* tetragonal Sr3Cu4Sb in I4/mcm: ML-r²SCAN resistivity times mean free path 39.8 ×10⁻¹⁶ Ω m²
* monoclinic La25Te9As4S13 in P2: ML-r²SCAN+rVV10 resistivity times mean free path 34.5 ×10⁻¹⁶ Ω m²
* tetragonal La2PtSiP2 in P4/mmm: ML-r²SCAN+rVV10 resistivity times mean free path 22.7 ×10⁻¹⁶ Ω m²
* tetragonal Nb3Cr2Ru in P4/mmm: ML-r²SCAN resistivity times mean free path 11.3 ×10⁻¹⁶ Ω m²